All values below are estimates from a machine-learned model of what the named method would give, not calculations or measurements. Some random noise has been added.

For interstitial Mo where Sc2O3 meets Si3Ge(001) (remark: an idealized interface; a learned potential made the glass), we find the ML-predicted DFT (r2SCAN) segregation energy (best interface site versus semiconductor bulk, negative values favour pile-up) to be about -0.1 eV.
In the ML-predicted hybrid DFT (HSE06) description of C at the Ca position complexed with a Zn interstitial in fluorite CaF2, the binding energy (neutral pair from neutral constituents, positive = bound) is 3.48 eV.
For the Pt_C-Ni_C associate in cubic diamond (C), the binding energy (positive if they attract) (between neutral defects) expected from ML-predicted hybrid DFT (HSE06) is 2.4 eV.
For a system consisting of a pair made of B on the Si site and Au on the Ge site in zinc-blende Si0.5Ge0.5 (ordered alloy), the ML-predicted hybrid DFT (HSE06) Eb (neutral defects, energy cost of separating the pair) is about 0.1 eV.
System: substitutional Mg on the Si site at the plane of contact between NbS (relaxed from COD 1539266) and Si(001) (remark: an idealized interface); functional: ML-predicted DFT (r2SCAN); segregation energy per atom (most stable interface position minus a position inside the semiconductor): -4.33 eV.
Within the ML-predicted r²SCAN+rVV10 approximation, the work of adhesion (energy per area to part the interface into relaxed surfaces, leaving the impurity where the energy is lower) for Ta(110) on ZrO2-terminated cubic perovskite-structured BaZrO3(001) with 1/4 ML of N trapped beneath the film (remark: this method failed a lab check: a work of adhesion's change between two substrates) takes the value 1.53 J/m².
Checked the ML-predicted hybrid DFT (HSE06) binding energy of the complex (energy released on pairing) for neutral pair from neutral constituents for a lanthanum–niobium defect pair ($\mathrm{La_{Ge}}$–$\mathrm{Nb_{Ge}}$) in diamond-cubic Ge and got about 3.0 eV.
